Wherever a method is named below, the value is a machine-learned estimate of what it would give, not a calculation or measurement. Some random noise has been added.

What does surrogate r2SCAN give for the best-site segregation energy (interface minus semiconductor interior) of the Nb_i defect at the interface that Si(001) forms with amorphous Si0.7Ge0.3O2 (remark: an idealized interface; a learned potential made the glass)? about -3.5 eV.
Turning to F substituting for Ge immediately neighbouring an empty Ge lattice site in SiGe, the surrogate HSE06 pair binding strength (energy by which the neutral pair lies below its separate neutral constituents) amounts to 2.2 eV.
For a system consisting of Ag(111) bonded to NiGe(111) (MnP structure) with 7.4e14 atoms/cm² of C in between (remark: not checked against measurements), the surrogate r2SCAN relaxed film-substrate work of separation is 0.76 J/m².
Checked the surrogate HSE06 pair binding energy (neutral charge states, negative if unbound) for B at a site normally held by Al next to the P_O substitutional defect in θ-Al2O3 and got 1.1 eV.
With the surrogate r2SCAN functional, the segregation energy (negative when the best interface site is more stable than a site inside the semiconductor) for the W interstitial at the Ta2Si/Si(001) interface (remark: an idealized interface) works out to about -2.6 eV.
Q: What is the surrogate r2SCAN segregation energy per atom (most stable interface position minus a position inside the semiconductor) for the Er5Si3/Si(111) heterointerface hosting B at an interstitial site (remark: an idealized interface)? A: -4.2 eV.
As for an extra Li atom between lattice sites at the interface of Si(001) with an overlayer of HfGe (FeB type) (remark: an idealized interface), the interfacial segregation energy with surrogate r2SCAN comes out at -0.88 eV.
The surrogate HSE06 prediction for the defect binding energy (pair and separate parts all uncharged, positive means bound) of monoclinic ZrO2 with one Co atom in an interstitial position sitting right next to Re substituting for Zr is about 3.9 eV.
The surrogate HSE06 number for the pair binding energy (energy of the isolated neutral defects minus that of the neutral pair) of the nearest-neighbour pair of an interstitial O atom and substitutional Cl on the O site in TiO2 (I41/amd) is 1.58 eV.
For a single Ag interstitial directly beside the Cl-on-O substitution in anatase TiO2, the defect binding energy (pair and separate parts all uncharged, positive means bound) at the surrogate HSE06 level of theory is 0.4 eV.
Next is a substitutional B atom at the interface of Zr on Si(111) (remark: an idealized interface), where surrogate r2SCAN puts the segregation energy (energy change on moving the dopant from inside the semiconductor to its most stable interface site) at about -0.85 eV.
The value we adopt for the surrogate HSE06 binding energy (neutral pair relative to its separate neutral parts, positive if bound) of the nearest-neighbour configuration of one Ag atom in an interstitial position and the Co-on-Si substitution in 4H-SiC is about 5.1 eV.
